Every entry in this file is a machine-learned estimate of what the listed functional would return, not a calculated or measured result. Some random noise has been added.

System: the defect in diamond-cubic Ge (Fd-3m) made by adding iron at an interstitial site to the SbV cluster (remark: all defects neutral); functional: ML-estimated HSE06; interstitial trapping energy: about 3.47 eV.
If you need the pairing energy for neutral pair from neutral constituents (energy released on pairing) for the complex formed by Na incorporated on the Ge sublattice and Zr at an interstitial site in zinc-blende SiGe (F-43m, ordered alloy structure), ML-estimated HSE06 gives 2.7 eV.
The ML-estimated HSE06 result for the E_bind for neutral defects (> 0 is attractive) of the (Ga_Si–Ag_Si) defect complex in Si is 0.6 eV.
According to ML-estimated HSE06, the trap binding energy (last interstitial only, all species neutral, positive if trapped) for interstitial molybdenum added to a vacancy whose nearest neighbours include four In in diamond-cubic germanium equals 1.5 eV.
Modelling a Ni$_\text{i}$-Au$_\text{Ge}$ pair in zinc-blende SiGe (F$\bar{4}$3m, cubic, an ordered alloy) with ML-estimated HSE06, one finds that the binding energy (positive if they attract) (between neutral defects) is about 1.5 eV.
In this work, the E_bind (positive = bound) for neutral defects for Ga on Ge's site next to interstitial Al in zinc-blende SiGe (F-43m, an ordered alloy) at the ML-estimated HSE06 level is about 1.48 eV.
The ML-estimated HSE06 result for the binding energy of the added interstitial of one aluminum atom in an interstitial position bound to the dopant-decorated vacancy Te4V in diamond cubic Si (remark: all defects neutral) is about -0.1 eV.
Based on ML-estimated HSE06, the binding energy of the complex (energy released on pairing) for neutral defects for a Ru–Cr defect pair (Ru$_\text{Ge}$–Cr$_\text{i}$) in germanium is estimated at about 1.84 eV.
The ML-estimated HSE06 functional places the Eb (isolated defects minus complex) for neutral defects for the Fe interstitial complexed with a Ba-on-Si substitution in zinc blende Si0.5Ge0.5 (atomically ordered alloy) at 2.1 eV.
For a substitutional vanadium atom complexed with a substitutional bismuth atom in Si (silicon), the pair binding energy (energy released on pairing) for neutral pair from neutral constituents at the ML-estimated HSE06 level of theory is 1.5 eV.
This section concerns a substitutional aluminum impurity adjacent to a tantalum interstitial (Al_Ge–Ta_i) in α-germanium, whose binding energy (positive if they attract) (between neutral defects) in ML-estimated HSE06 is 1.3 eV.
The binding energy (positive if they attract) (between neutral defects) for the F–Hf complex (F$_{i}$–Hf$_{i}$) in diamond-cubic germanium (Fd$\bar{3}$m), according to ML-estimated HSE06, is about 1.51 eV.
For the $\mathrm{Ag_{i}}$-$\mathrm{B_{i}}$ associate in zinc-blende SiGe (#216, ordered arrangement of the alloy atoms), the E$_{bind}$ (positive means attraction) for neutral pair from neutral constituents expected from ML-estimated HSE06 is 1.1 eV.
The short answer is that the ML-estimated HSE06 total binding energy (fully separated minus clustered, neutral charge states throughout) for a vacant site bordered by three Be in substitutional positions in diamond-cubic Ge (Fd-3m) is 2.1 eV.
Method: ML-estimated HSE06; property: binding energy (neutral pair from neutral constituents, isolated defects minus complex); structure: Na on Si's site next to interstitial B in diamond cubic Si (Fd-3m); value: 5.0 eV.
The ML-estimated HSE06 prediction for the association energy (neutral defects, energy cost of separating the pair) of the Hf_Ge–Zr_Ge center in diamond-cubic Ge is 2.23 eV.
Based on ML-estimated HSE06, the pairing energy (energy released on pairing) for neutral pair from neutral constituents for C on Ge's site next to Na on Ge's site in diamond-cubic Ge (Fd-3m) is estimated at 1.15 eV.
Next is a Li–W defect pair (Li_Ge–W_i) in zinc-blende Si0.5Ge0.5 (an ordered alloy), where ML-estimated HSE06 puts the binding energy of the complex (energy cost of separating the pair) for neutral defects at 1.9 eV.
